ML-r²SCAN with HSE06's shift gives amorphous As19Ga31Se50 (remark: a learned potential made the glass; this method failed a lab check) an estimated E_Tauc of 1.56 eV.
ML-r²SCAN with HSE06's shift gives non-crystalline YZrON (22.5 at.% Y, 15.6 at.% Zr, 55.7 at.% O and 6.2 at.% N) (remark: a learned potential made the glass; this method failed a lab check) an estimated E_Tauc of 4.02 eV.
ML-r²SCAN with HSE06's shift predicts that amorphous Co87Ta13 oxide (remark: a learned potential made the glass; this method failed a lab check) has an estimated E_Tauc of 3.87 eV.
ML-r²SCAN with HSE06's shift gives non-crystalline WScZrON (24 at.% W, 4.3 at.% Sc, 2.1 at.% Zr, 43.1 at.% O and 26.4 at.% N) (remark: a learned potential made the glass; this method failed a lab check) an estimated E_Tauc of 3.13 eV.